Machine-learning estimates, not calculations

Q: What does ML-estimated HSE06 give for a pair made of substitutional fluorine on the oxygen site and substitutional silver on the gallium site in β-Ga2O3 (remark: shallow levels aren't counted)?
A: The (0/+) CTL above the VBM is 1.01 eV.

Q: What does ML-estimated HSE06 give for a pair made of a nickel interstitial and substitutional aluminum on the silicon site in HfSiO4 [I41/amd] (remark: shallow levels aren't counted)?
A: The (+/2+) CTL above the VBM is 1.38 eV.

Q: What does surrogate HSE06 give for a pair made of a manganese interstitial and a lithium interstitial in baddeleyite (ZrO2) (remark: shallow levels aren't counted)?
A: The (2+/3+) CTL above the VBM is 2.48 eV.

Q: What does ML-estimated HSE06 give for a pair made of substitutional hafnium on the silicon site and substitutional boron on the silicon site in quartz (SiO2) [P3221] (remark: shallow levels aren't counted)?
A: The (0/+) CTL above the VBM is 0.33 eV.

Task: estimate the estimated HSE06 result for a pair made of a chlorine interstitial and platinum at a substitutional site in diamond cubic Si (remark: shallow levels aren't counted).
Answer: (0/+) CTL above the VBM 0.58 eV

Task: estimate the surrogate HSE06 result for a pair made of substitutional oxygen on the nitrogen site and substitutional oxygen on the nitrogen site in w-AlN (remark: shallow levels aren't counted).
Answer: (2-/0) CTL above the VBM 5.57 eV

Task: estimate the ML-estimated HSE06 result for a pair made of a potassium interstitial and substitutional strontium on the hafnium site in monoclinic HfO2 [P21/c] (remark: shallow levels aren't counted).
Answer: (-/+) CTL above the VBM 1.06 eV

Task: estimate the surrogate HSE06 result for a pair made of a sodium interstitial and substitutional antimony on the boron site in BN [F-43m] (remark: shallow levels aren't counted).
Answer: (2+/3+) CTL above the VBM 2.78 eV